Gd9NaO24Ra4Sb3 (space group #11) by ML-r2SCAN => effective mass of holes 6.1 m_e
C6H15NO4 (space group #5) by ML-r2SCAN+rVV10 => effective mass of holes 7.6 m_e
N3O21PaTi3V2 (space group #59) by ML-r2SCAN+rVV10 => effective mass of holes 6.1 m_e
Br2S2Zr (space group #12) by ML-r2SCAN+rVV10 => effective mass of holes 2.45 m_e
Li2Ga3(Ta3O10)(TaO4)2 (space group C2/c) by ML-r2SCAN => effective mass of holes 5.5 m_e
CeOs4P12 (space group Im-3) by ML-r2SCAN => effective mass of holes 0.38 m_e
NaLuSe2 (space group R-3m) by ML-r2SCAN+rVV10 => effective mass of holes 0.72 m_e
Rb2SSe2Si (space group #12) by ML-r2SCAN+rVV10, without spin-orbit coupling, averaged at 300 K, over all directions => direction-averaged hole mass 2.50 m_e